Estimates, from a fitted model

# ML-estimated enthalpy of formation ΔH_f [eV/atom]; ML-estimated point of fusion [K]; ML-estimated atomic volume [Å³]
FOTb (R$\bar{3}$m, rhombohedral) | -4.21 2400 13.40
AgSe$_{2}$Tl$_{3}$ | -0.32 780 27.4
CoAg2SnS4 | -0.40 1100 22.2
FeNiSn$_{2}$ | -0.14 1200 17.13
As$_{4}$Mn (P$\bar{1}$, triclinic) | -0.17 1000 18.54
gold(III) selenide | 0.00 760 23.5
RbTl$_{13}$ | -0.03 550 30.0
Br$_{3}$N | 0.20 250 29.6
Cd$_{3}$Cl$_{9}$Y | -1.72 800 26.1
CdNa$_{2}$S$_{2}$ | -1.08 1200 22.8
Ba2Nd5AlO11 | -3.57 2100 15.51
CaCr2 | 0.16 1400 18.95
iron trialuminide | -0.28 1400 14.74
Cu$_{3}$S$_{4}$Zn | -0.44 1200 17.74
HoO$_{12}$Re$_{3}$ | -2.06 1000 16.17
Ga3Co4 | -0.24 1200 12.52
Li$_{5}$MnO$_{6}$ | -1.90 1100 8.82
N$_{3}$Sc$_{2}$ | -1.58 2000 11.27
CrCa2O5 (C2/m) | -2.66 1400 14.12
O$_{8}$Pb$_{2}$W$_{3}$ | -1.82 1500 13.55
Cu$_{2}$RbSe$_{2}$ (I4/mmm, tetragonal) | -0.62 1100 22.7
AuH | 0.23 620 11.77
chromium disulfide | -0.76 1400 16.58
NaNbO$_{9}$W$_{2}$ | -2.39 1400 13.01